{"compound": "LiY7Al11Rh7", "space_group": "F222", "method": "ML-r²SCAN", "smallest principal Drude plasma energy ħω_p [eV]": 1.93}
{"compound": "Y6Ga2Fe2Cu7", "space_group": "P4mm", "method": "ML-r²SCAN", "smallest principal Drude plasma energy ħω_p [eV]": 1.77}
{"compound": "CaZn5Y7", "space_group": "Imm2", "method": "ML-r²SCAN", "smallest principal Drude plasma energy ħω_p [eV]": 1.42}
{"compound": "Rh3Cu7", "space_group": "C2/m", "method": "ML-r²SCAN", "smallest principal Drude plasma energy ħω_p [eV]": 3.46}
{"compound": "Sr6Pt2N", "space_group": "P21/c", "method": "ML-r²SCAN", "smallest principal Drude plasma energy ħω_p [eV]": 1.65}
{"compound": "TiAlGe", "space_group": "Cmcm", "method": "ML-r²SCAN", "smallest principal Drude plasma energy ħω_p [eV]": 3.50}
{"compound": "La9Mg2AlCuGe4", "space_group": "P-6m2", "method": "ML-r²SCAN", "smallest principal Drude plasma energy ħω_p [eV]": 1.30}
{"compound": "MgRuSi", "space_group": "P4/nmm", "method": "ML-r²SCAN", "smallest principal Drude plasma energy ħω_p [eV]": 1.93}
{"compound": "BaMg5Mn6", "space_group": "P2/m", "method": "ML-r²SCAN", "smallest principal Drude plasma energy ħω_p [eV]": 1.55}
{"compound": "Ti2Zn5Cu2Ni6Pt5", "space_group": "P-1", "method": "ML-r²SCAN", "smallest principal Drude plasma energy ħω_p [eV]": 2.84}
{"compound": "Cu2AuAl", "space_group": "I4/mmm", "method": "ML-r²SCAN", "smallest principal Drude plasma energy ħω_p [eV]": 7.28}
{"compound": "AgGa", "space_group": "P6/mmm", "method": "ML-r²SCAN", "smallest principal Drude plasma energy ħω_p [eV]": 6.41}
{"compound": "Sc2PtBi", "space_group": "Cmcm", "method": "ML-r²SCAN", "smallest principal Drude plasma energy ħω_p [eV]": 1.56}
{"compound": "Ti6PtCo2", "space_group": "Immm", "method": "ML-r²SCAN", "smallest principal Drude plasma energy ħω_p [eV]": 1.63}
{"compound": "Y4FeGe4Pd4", "space_group": "R-3m", "method": "ML-r²SCAN", "smallest principal Drude plasma energy ħω_p [eV]": 1.61}
{"compound": "RuPt5Zn6", "space_group": "Immm", "method": "ML-r²SCAN", "smallest principal Drude plasma energy ħω_p [eV]": 4.80}
{"compound": "Ti4VIr3", "space_group": "P4/mmm", "method": "ML-r²SCAN", "smallest principal Drude plasma energy ħω_p [eV]": 2.23}
{"compound": "Nb2Ir3Mo", "space_group": "R-3m", "method": "ML-r²SCAN", "smallest principal Drude plasma energy ħω_p [eV]": 3.75}
{"compound": "ordered Ba0.5Ca0.5Ga2", "space_group": "Immm", "method": "ML-r²SCAN", "smallest principal Drude plasma energy ħω_p [eV]": 2.29}
{"compound": "Mg3Mn3GeIr3W3", "space_group": "Pmmm", "method": "ML-r²SCAN", "smallest principal Drude plasma energy ħω_p [eV]": 1.88}
{"compound": "Sc8N5", "space_group": "C2/m", "method": "ML-r²SCAN", "smallest principal Drude plasma energy ħω_p [eV]": 1.65}
{"compound": "Sc5ZrV4", "space_group": "P4/mmm", "method": "ML-r²SCAN", "smallest principal Drude plasma energy ħω_p [eV]": 1.48}
{"compound": "Tb3Fe2CuPt3", "space_group": "P-62m", "method": "ML-r²SCAN", "smallest principal Drude plasma energy ħω_p [eV]": 2.30}
{"compound": "La3AgIn", "space_group": "Cmcm", "method": "ML-r²SCAN", "smallest principal Drude plasma energy ħω_p [eV]": 2.00}
{"compound": "Ni6Sb2As", "space_group": "P-62m", "method": "ML-r²SCAN", "smallest principal Drude plasma energy ħω_p [eV]": 4.02}
{"compound": "Ir8Si2Bi", "space_group": "C2/m", "method": "ML-r²SCAN", "smallest principal Drude plasma energy ħω_p [eV]": 2.44}
{"compound": "YMn2Si2", "space_group": "I4/mmm", "method": "ML-r²SCAN", "smallest principal Drude plasma energy ħω_p [eV]": 2.79}
{"compound": "Ni12Ge3Sb", "space_group": "P4/mmm", "method": "ML-r²SCAN", "smallest principal Drude plasma energy ħω_p [eV]": 1.63}
{"compound": "Mg4GaAgAu2", "space_group": "R-3m", "method": "ML-r²SCAN", "smallest principal Drude plasma energy ħω_p [eV]": 7.14}
{"compound": "Sr8Mg3Zr12ZnSn12Pt4", "space_group": "P63mc", "method": "ML-r²SCAN", "smallest principal Drude plasma energy ħω_p [eV]": 0.79}
{"compound": "ScPtAlGe", "space_group": "Cmc21", "method": "ML-r²SCAN", "smallest principal Drude plasma energy ħω_p [eV]": 3.02}
{"compound": "MgZr2Rh9", "space_group": "P4/mmm", "method": "ML-r²SCAN", "smallest principal Drude plasma energy ħω_p [eV]": 4.76}